{"formula": "SnMn2O6", "sg": "No. 136", "xc": "ML-r2SCAN", "largest atomic magnetic moment [μ_B]": 2.45}
{"formula": "Ca12Ni5In", "sg": "C2/m", "xc": "ML-r2SCAN", "remark": "probably metallic, and in good metals electrons carry most of the heat", "amorphous limit of the lattice thermal conductivity [W m⁻¹ K⁻¹]": 0.516}
{"formula": "Sc2Ni2Au", "sg": "P4/mbm", "xc": "ML-r2SCAN", "electronic DOS at the Fermi energy [per eV per atom]": 0.74}
{"formula": "MgCa4SrO6", "sg": "No. 36", "xc": "ML-r2SCAN", "longitudinal piezoelectric d constant maximised over direction [pC/N]": 4.5}